At the ML-r²SCAN level, a Cr/ZnTe(110) stack shows an interface energy of 1.96 J/m².
At the ML-r²SCAN level, a Ta2B/GaP(110) stack shows an interface energy of 1.13 J/m².
According to ML-r²SCAN, IrGe on c-BN(001) has an interface energy of 4.43 J/m².
At the ML-r²SCAN level, a VSi2/GaN(10-10) stack shows an interface energy of 2.00 J/m².
According to ML-r²SCAN, a BaGe/ZnO(000-1) stack has an interface energy of -1.64 J/m².
At the ML-r²SCAN level, MoNi4 on Si(001), with segregated Te shows an interface energy of -0.18 J/m².
At the ML-r²SCAN level, a NbSn2/3C-SiC(110) stack shows an interface energy of 2.33 J/m².
According to ML-r²SCAN, a VZn3/ZnO(0001) stack has an interface energy of 0.94 J/m².
At the ML-r²SCAN level, a MoP/CdS(10-10) stack shows an interface energy of 1.35 J/m².
At the ML-r²SCAN level, a CaGe/O-terminated diamond(110) stack shows an interface energy of -2.13 J/m².
At the ML-r²SCAN level, a ZrNi2Si2/ZnTe(001) stack shows an interface energy of 1.11 J/m².
According to ML-r²SCAN, a NiGa/CdZnTe2(001) stack has an interface energy of 0.95 J/m².
According to ML-r²SCAN, BaSi6 on Si(001), with segregated Ba has an interface energy of 0.12 J/m².
At the ML-r²SCAN level, a HfB2/ZnTe(001) stack shows an interface energy of 1.96 J/m².
At the ML-r²SCAN level, a Cr3B4/Si(111) stack shows an interface energy of 1.34 J/m².
At the ML-r²SCAN level, a Sc5Si3/Si(111) stack, with Ga segregated at the interface shows an interface energy of 0.55 J/m².